# Surrogate-model predictions for materials that may not exist

[ML-r²SCAN] In2V3Sr2O11 (Ima2, No. 46), (110)-oriented surface: ionization potential = 3.85 eV